Surrogate-model predictions

[estimated r2SCAN+rVV10] tetragonal BiOCl(001) grown on trigonal Ho2O2Se(01-11): work of separation per unit area = 0.42 J m⁻²
[estimated r2SCAN+rVV10] R-3m Pt2Te3(0001) on I4/mmm In(101): work of separation per unit area = 0.56 J m⁻²
[estimated r2SCAN+rVV10] cubic CdSe(111)A grown on cubic InAs(111)A: work of separation per unit area = 0.83 J m⁻²
[estimated r2SCAN+rVV10] oP10-CrB4(100) grown on L12 NbRh3(110): work of separation per unit area = 5.44 J m⁻²
[estimated r2SCAN+rVV10] hexagonal BaAg5(10-10) grown on TaN(11-20) [P-62m]: work of separation per unit area = 1.82 J m⁻²
[estimated r2SCAN+rVV10] hexagonal Sc5Ge3(0001) grown on cubic PtSn2(111): work of separation per unit area = 2.43 J m⁻²
[estimated r2SCAN+rVV10] cubic CoSi2(110) grown on hexagonal Ta2AlC(0001): work of separation per unit area = 4.93 J m⁻²
[estimated r2SCAN+rVV10] Immm LiC(011) on P-3m1 MgCl2(0001): work of separation per unit area = 0.22 J m⁻²
[estimated r2SCAN+rVV10] cubic Rb2S(110) grown on tetragonal Si3Ge(112) [diamond structure (110)]: work of separation per unit area = 0.97 J m⁻²
[estimated r2SCAN+rVV10] trigonal PtSe2(0001) grown on tetragonal MgF2(110) (remark: this method failed a lab check: work of separation): work of separation per unit area = 0.25 J m⁻²
[estimated r2SCAN+rVV10] hcp Os(10-10) grown on tetragonal TeO2(100) (remark: this method failed a lab check: work of separation): work of separation per unit area = 1.55 J m⁻²
[estimated r2SCAN+rVV10] cubic ThN(111) grown on fcc Au(100): work of separation per unit area = 3.69 J m⁻²
[estimated r2SCAN+rVV10] Ir(111) coating on fluorite-structured CoSi2(110) (remark: this method has passed no lab check, and failed one on pairs that react): interface separation energy = 4.49 J m⁻²
[estimated r2SCAN+rVV10] Fm-3m NiSi2(111) on Cmcm BaPd(010): work of separation per unit area = 1.4 J m⁻²
[estimated r2SCAN+rVV10] Pm-3m ScAl3(100) on Pa-3 PdSb2(100): work of separation per unit area = 1.7 J m⁻²
[estimated r2SCAN+rVV10] Fm-3m Pt(100) on Fd-3m MgCu2(110): work of separation per unit area = 4.33 J m⁻²
[estimated r2SCAN+rVV10] I4/mmm Pt2Si(100) on Fm-3m SrS(100) (remark: this method failed a lab check: work of separation): work of separation per unit area = 0.97 J m⁻²
[estimated r2SCAN+rVV10] γ′-Cu3Al(100) grown on orthorhombic GdAlO3(110) (remark: this method failed a lab check: work of separation): work of separation per unit area = 1.25 J m⁻²
[estimated r2SCAN+rVV10] CuPd(110) coating on rock salt-structured TaC(001) (remark: this method has passed no lab check, and failed one on pairs that react): interface separation energy = 2.81 J m⁻²
[estimated r2SCAN+rVV10] tetragonal Cu2WS4(001) grown on rock-salt LuN(100): work of separation per unit area = 0.6 J m⁻²
[estimated r2SCAN+rVV10] pyrochlore Bi2Ir2O7(111) grown on cubic Rb2O(111) (remark: this method failed a lab check: work of separation): work of separation per unit area = 0.81 J m⁻²
[estimated r2SCAN+rVV10] tetragonal Hf2Si(101) grown on orthorhombic Nb5B6(010): work of separation per unit area = 4.34 J m⁻²
[estimated r2SCAN+rVV10] Pt(111) on MgTiO3(10−14) (ilmenite structure) (remark: this method failed a lab check: a work of adhesion's change between two substrates): interface separation energy = 1.08 J m⁻²
[estimated r2SCAN+rVV10] monoclinic Co2Al9(001) grown on monoclinic SrBi2O4(100) (remark: this method failed a lab check: work of separation): work of separation per unit area = 0.62 J m⁻²
[estimated r2SCAN+rVV10] hexagonal MgB2(0001) grown on WC-type MoP(10-10): work of separation per unit area = 2.89 J m⁻²
[estimated r2SCAN+rVV10] rock-salt NdTe(100) grown on monoclinic Cu2GeS3(010) (remark: this method failed a lab check: work of separation): work of separation per unit area = 1.23 J m⁻²
[estimated r2SCAN+rVV10] Pnnm CuSe2(101) on Pm-3m FeCo(110): work of separation per unit area = 2.59 J m⁻²
[estimated r2SCAN+rVV10] Pm-3m RuAl(111) on F-43m AlAs(111)A (remark: this method failed a lab check: work of separation): work of separation per unit area = 4.17 J m⁻²
[estimated r2SCAN+rVV10] hexagonal NiAs(10-10) grown on orthorhombic NiGe(001): work of separation per unit area = 1.9 J m⁻²
[estimated r2SCAN+rVV10] cubic TmAu(110) grown on α2-Ti3Al(0001): work of separation per unit area = 2.92 J m⁻²
[estimated r2SCAN+rVV10] fluorite-type PtIn2(110) grown on orthorhombic Bi2O2S(110) (remark: this method failed a lab check: work of separation): work of separation per unit area = 0.62 J m⁻²
[estimated r2SCAN+rVV10] Fm-3m ScB12(111) on Fd-3m Ti2C(111): work of separation per unit area = 8.55 J m⁻²